Compound, Symmetry, System, Theory, Remark, Result
Al9Zn2Ba, P6/mmm, -, ML-r²SCAN, -, reflectance (550 nm) 77.1 %
Pt16Be17Mn2Li6Sr2, R3m, -, ML-r²SCAN, -, mean interband ε2 from 800 to 2500 nm 43.0
Ni3Cu4GeSb2, I4/mmm, -, ML-r²SCAN, -, Debye temperature 306 K
PtCaBa2O6, P21/c, -, ML-r²SCAN, -, widest phonon gap 122 cm-1
Li2CoZrO4, Pc, -, ML-r2SCAN+U, -, Debye temperature of the mean phonon frequency 696 K
Ga3B3Ir2Ru2, P-4m2, -, ML-r²SCAN, -, zero point energy 50.0 meV/atom
Th(CO3)(OH)2, P21, -, ML-r2SCAN+rVV10 and r2SCAN, -, electron Frohlich coupling 10.2
IrC, P-6m2, -, ML-r²SCAN, -, estimated band gap with spin-orbit coupling 0.00 eV
CoSr3Ge2O8, P-3m1, -, ML-r2SCAN+U, -, elastic constant (C13) 56 GPa
ZrCa4N4, P-1, -, ML-r²SCAN, -, formation energy with spin-orbit coupling -1.31 eV/atom
TaRb2SCl5, I4mm, -, ML-r2SCAN + SOC, -, valence spin splitting coefficient α 0.0633 eV Å
CaRh3GaSn, P-6m2, -, ML-r²SCAN, -, transverse sound speed 2.73 km/s
LaAsO4, P6222, -, ML-r²SCAN, -, largest harvesting figure 0.04 GPa
C10H21HfO7Zn, P-1, -, ML-r2SCAN + SOC, -, r2SCAN gap with the coupling 4.86 eV
Te10Pd2RuRh, P-1, -, ML-r2SCAN+rVV10, -, resistivity times mean free path 31.2 ×10⁻¹⁶ Ω m²
ordered Cs0.25K0.75Ag2SbO4, R3, -, ML-HSE, -, birefringence 0.021
Ir2RhMg4, R-3m, -, ML-r²SCAN, -, interband ε2 (0.5 eV) 44.4
InPdIrBa, R3m, -, ML-r2SCAN+rVV10, -, colour CIELAB (L*) 74.8
CaRuAgGe, P4/nmm, -, ML-r²SCAN, -, reflectance (dip in reflectance) 39.3 %
amorphous B80Sr16Sc4 oxynitride with 20% N, -, -, ML-r2SCAN+rVV10, a learned potential made the glass, mean coordination of the cations 3.92
AlCd2AgSe4, I-42m, -, ML-r²SCAN, -, mean phonon frequency 147 cm-1
TaLi7O6, R3, Cl_O, ML-r2SCAN with HSE06 band edges, further charges may be stable, transition level below conduction band (+1/0) 0.93 eV
BeCo2Mo2Si, Cmcm, -, ML-r²SCAN, -, interband ε2 (1 eV) 46.0
Al2SiS5, Pnnm, N on Si's site, ML-HSE, further charges may be stable, transition level below conduction band (+1/0) 2.39 eV